Approximate values from a learned model (not simulated directly).

Within ML-r²SCAN, orthorhombic Ca₄Ta₃Nb₆ZnNi₃ (No. 47) is found to have an imaginary dielectric function ε2 (interband only) at 2 eV of 22.1. a triclinic Rb₂La₂SnPb₂Cl₁₄(001) slab (No. 2) was studied in ML-r²SCAN+rVV10, where its mean in-plane tensile surface stress equals 0.05 N/m. Within ML-r²SCAN, orthorhombic La₂Mn₂Sn (No. 65) is found to have a visible light transmission (VLT) through a 10 nm film of 26.1 %. orthorhombic Ga₃As₂ (No. 72) was studied in ML-r²SCAN, where its 450 nm reflectance equals 51.7 %. Within ML-r²SCAN+rVV10, monoclinic Sc₃Cu₃GeTe₁₁ (No. 12) is found to have a cell volume per atom of 27.7 Å^3/atom. Within ML-r²SCAN, TaNi6Ir2 (C2/m) is found to have a degree of spin polarisation at the Fermi energy of -39 %. Within ML-r²SCAN, rhombohedral Zr₂CrCo₃ (No. 166) is found to have a predicted SOC-corrected band gap of 0.00 eV. K7NaCr8O16 (R-3m) was studied in ML-HSE, where its RI equals 1.97.